{"formula": "Sr₂AsO₃N", "sg": "Immm", "xc": "ML-r2SCAN shifted to the HSE06 gap", "threshold energy for direct absorption of 1 per micrometer [eV]": 2.7}
{"formula": "YAsO₃", "sg": "R3m", "xc": "ML-r2SCAN+rVV10 shifted to the HSE06 gap", "threshold energy for direct absorption of 1 per micrometer [eV]": 5.8}
{"formula": "CaSi₄O₄(PO₄)₄", "sg": "P1̄", "xc": "ML-r2SCAN+U shifted to the HSE06 gap", "threshold energy for direct absorption of 1 per micrometer [eV]": 7.7}
{"formula": "ZnRuVO₆", "sg": "C2/c", "xc": "ML-r2SCAN+U shifted to the HSE06 gap", "threshold energy for direct absorption of 1 per micrometer [eV]": 2.2}
{"formula": "Pt(NH₃)₂(OH)₂Cl₂", "sg": "P2₁/m", "xc": "ML-r2SCAN+rVV10 shifted to the HSE06 gap", "threshold energy for direct absorption of 1 per micrometer [eV]": 4.3}
{"formula": "C₇H₁₀N₂O₆", "sg": "C2/c", "xc": "ML-r2SCAN+rVV10 shifted to the HSE06 gap", "threshold energy for direct absorption of 1 per micrometer [eV]": 6.1}
{"formula": "Fr₄TlF₅", "sg": "I4", "xc": "ML-r2SCAN shifted to the HSE06 gap", "threshold energy for direct absorption of 1 per micrometer [eV]": 5.6}
{"formula": "BaCl₄", "sg": "P1̄", "xc": "ML-r2SCAN+rVV10 shifted to the HSE06 gap", "threshold energy for direct absorption of 1 per micrometer [eV]": 3.9}
{"formula": "Zr₂Sn₁₅H₆I₆O₂₅", "sg": "P1̄", "xc": "ML-r2SCAN shifted to the HSE06 gap", "threshold energy for direct absorption of 1 per micrometer [eV]": 3.1}
{"formula": "Cs₂PbOF₈", "sg": "P3̄m1", "xc": "ML-r2SCAN shifted to the HSE06 gap", "threshold energy for direct absorption of 1 per micrometer [eV]": 4.1}
{"formula": "gallium trifluoride", "sg": "Pnma", "xc": "ML-r2SCAN shifted to the HSE06 gap", "threshold energy for direct absorption of 1 per micrometer [eV]": 8.0}
{"formula": "Ca₅Sn₂As₆", "sg": "Pbam", "xc": "ML-r2SCAN shifted to the HSE06 gap", "threshold energy for direct absorption of 1 per micrometer [eV]": 1.0}
{"formula": "PH₄CsCl₂", "sg": "I4₁/amd", "xc": "ML-r2SCAN shifted to the HSE06 gap", "threshold energy for direct absorption of 1 per micrometer [eV]": 6.3}
{"formula": "BiNiMo2O8", "sg": "P-3m1", "xc": "ML-r2SCAN+U shifted to the HSE06 gap", "threshold energy for direct absorption of 1 per micrometer [eV]": 1.1}
{"formula": "Rb₂ZrTe₃", "sg": "Cmcm", "xc": "ML-r2SCAN+rVV10 shifted to the HSE06 gap", "threshold energy for direct absorption of 1 per micrometer [eV]": 1.2}
{"formula": "Sr₂GeS₅", "sg": "P2₁/c", "xc": "ML-r2SCAN+rVV10 shifted to the HSE06 gap", "threshold energy for direct absorption of 1 per micrometer [eV]": 3.4}
{"formula": "CaGa2Si2O8", "sg": "P-1", "xc": "ML-r2SCAN shifted to the HSE06 gap", "threshold energy for direct absorption of 1 per micrometer [eV]": 6.3}
{"formula": "CsSb(AsO₄)₂", "sg": "C2/m", "xc": "ML-r2SCAN shifted to the HSE06 gap", "threshold energy for direct absorption of 1 per micrometer [eV]": 4.9}
{"formula": "MnBi₂ScO₆", "sg": "R3", "xc": "ML-r2SCAN shifted to the HSE06 gap", "threshold energy for direct absorption of 1 per micrometer [eV]": 2.5}
{"formula": "Na₃NdY₂Te₆", "sg": "P1̄", "xc": "ML-r2SCAN shifted to the HSE06 gap with spin–orbit coupling", "threshold energy for direct absorption of 1 per micrometer [eV]": 2.5}
{"formula": "F₁₀H₁₂CuN₂O₈S₂", "sg": "P2₁/c", "xc": "ML-r2SCAN+rVV10 shifted to the HSE06 gap", "threshold energy for direct absorption of 1 per micrometer [eV]": 6.5}
{"formula": "Rb₃ScAs₂", "sg": "Ibam", "xc": "ML-r2SCAN+rVV10 shifted to the HSE06 gap", "threshold energy for direct absorption of 1 per micrometer [eV]": 1.9}
{"formula": "HfScAgPtS6", "sg": "P-31m", "xc": "ML-r2SCAN+rVV10 shifted to the HSE06 gap", "threshold energy for direct absorption of 1 per micrometer [eV]": 1.9}
{"formula": "TeAs₂", "sg": "P2₁/c", "xc": "ML-r2SCAN shifted to the HSE06 gap", "threshold energy for direct absorption of 1 per micrometer [eV]": 1.0}